Machine-learning estimates, not calculations

ML-estimated r2SCAN+rVV10 predicts that RuAl2(001) (Fddd)/TeO2(100) (P41212) has an ideal work of separation of 1.89 J m-2. ML-estimated r2SCAN+rVV10 gives Os(0001) (P63/mmc)/RbTbSe2(10-14) (R-3m) (remark: this method failed a lab check: work of separation) an ideal work of separation of 1.33 J m-2.